Machine-learning estimates, not calculations

formula  space group  case  functional  remark  result
ZnS  F-43m  Se_i(+2), zinc-blende  ML-predicted HSE06  -  diffusion barrier 1.16 eV
HfZrO4  Pc  Sc_Zr-Te_O complex, an ordered alloy  ML-HSE06  -  defect-pair binding energy for Sc_Zr(+1) + Te_O(+6) → Sc_Zr–Te_O(+7) 2.1 eV
zinc-blende GaSb  -  chlorine atom at an interstitial site beside a V_Ga vacancy  estimated HSE06  shallow levels aren't counted  -1/-2 level, VBM-referenced 0.44 eV
bulk 2H-MoS2  -  complex of oxygen replacing a sulfur atom and a molybdenum atom at an interstitial site  estimated HSE06  shallow levels aren't counted  (+1/0) level measured from the valence band maximum 1.15 eV
diamond-cubic Ge  Fd-3m  complex of Bi replacing a Ge atom and Te in place of one Ge atom  ML-estimated HSE06  -  binding energy of the pair in charge state +1 0.33 eV
4H-SiC  -  B on C's site next to interstitial F  surrogate HSE06  -  complex binding energy, B_C(-1) + F_i(-1) → B_C–F_i(-2) -0.35 eV
InGaZnO4  P2/m  Cd_Zn-Sn_In pair, an ordered alloy  estimated HSE06  -  binding energy (positive if they attract) (Cd_Zn(0) + Sn_In(+1) → Cd_Zn–Sn_In(+1)) 0.02 eV
2H-WS2  P63/mmc  W vacancy beside a Sc_W substitution  ML-estimated HSE06  -  binding energy (positive if they attract) (Sc_W(-1) + v_W(0) → Sc_W–v_W(-1)) 1.12 eV
c-In2O3  -  vacancy on the In site paired with an extra, interstitial Li atom  ML-estimated HSE06  -  binding energy (positive if they attract) (v_In(-3) + Li_i(+1) → v_In–Li_i(-2)) 2.63 eV
HfO2  P21/c  Cr atom at an interstitial site in the +1 charge state, monoclinic  estimated r2SCAN  -  hopping barrier for long-range diffusion 2.84 eV
β-Ga2O3  -  nearest-neighbor pair of a vacancy on the Ga site and Mo in place of one Ga atom  ML-estimated HSE06  -  binding energy (attraction positive) for Mo_Ga(+1) + v_Ga(-2) → Mo_Ga–v_Ga(-1) 2.31 eV
θ-Al2O3  C2/m  Si in place of one Al atom paired with substitutional Sn on the Al sublattice  ML-estimated HSE06  -  neutral complex dissociation energy 2.05 eV
wurtzite AlN  P63mc  complex of Li in place of one Al atom and Sn substituting for Al  estimated HSE06  shallow levels aren't counted  transition level below conduction band (-1/-3) 0.19 eV
antiferrodistortive SrTiO3  -  Na substituting for Sr paired with Re in place of one Sr atom  ML-HSE06  shallow levels aren't counted  ε(+1/0) − E_V 2.77 eV
rutile SnO2  -  1NN complex of a single Zn atom replacing Sn with a single Zr atom replacing Sn  ML-predicted HSE06  -  energy gain upon Zn_Sn(0) + Zr_Sn(0) → Zn_Sn–Zr_Sn(0) 0.56 eV
rhombohedral LaAlO3  R-3c  complex of Cu replacing a La atom and a H interstitial  ML-HSE06  -  neutral complex dissociation energy 5.57 eV